compound & symmetry & theory & bulk elastic modulus [GPa] \\
\hline
Ti3Ir2PtBe6 & Immm & ML-r²SCAN & 191 \\
Ba$_4$SbS$_2$ & #63 & ML-r²SCAN+rVV10 & 33 \\
Li$_4$FeH$_6$ & #167 & ML-r²SCAN & 38 \\
Ba$_2$YTcO$_6$ & #225 & ML-r²SCAN+U & 149 \\
Na$_8$Tb$_7$InSe$_2$S$_{14}$ & #14 & ML-r²SCAN+rVV10 & 54 \\
BaSn$_4$Bi$_2$Au$_4$ & #2 & ML-r²SCAN+rVV10 & 65 \\
RuSeS & #61 & ML-r²SCAN & 159 \\
Sc2CrSn8Ru & I4/mcm & ML-r²SCAN & 75 \\
MnSnSbO$_6$ & #15 & ML-r²SCAN+U & 160 \\
Si8Ge4C3N12 & P21/c & ML-r²SCAN+rVV10 & 193 \\
La4BiAs2Te & P2/m & ML-r²SCAN+rVV10 & 64 \\
Pb$_7$Mn$_2$Si$_6$O$_{21}$ & #15 & ML-r²SCAN & 59 \\